Properties predicted by machine learning for materials that may not exist (not calculations).

formula	functional	remark	result
Cd(0001)/MoC(10−10)	ML-r²SCAN+rVV10	this method failed a lab check	work of separation (WoS) 1.70 J/m²
Re solute in Cu at 900 K	ML-r²SCAN	-	grain boundary segregation free energy -0.26 eV